A fitted model's guesses for known or invented materials

TiGe2 in P6222, #180, (11-20)-oriented surface; ML-r2SCAN; surface energy: 1.38 J/m2
Li in Ru at 600 K; ML-r2SCAN; free energy of segregation to grain boundaries: -0.51 eV
amorphous Co79B11Hf10; ML-r2SCAN (remark: a learned potential made the glass; the modulus is about 15% above a fully relaxed glass's); Young's modulus: 158 GPa
CsAg3HfS4 in P-43m, #215; ML-r2SCAN+rVV10; electron effective mass: 0.35 m_e